ML estimates for known or invented materials (not simulated directly):

Task: estimate the ML-r²SCAN+rVV10 result for amorphous Al72Si14Na10La4 oxide (remark: a learned potential made the glass).
Answer: Young modulus 116 GPa

Q: What does ML-r2SCAN give for ZnMg4Ga3 (C2/m, no. 12)?
A: The plasma frequency is 7.81 eV.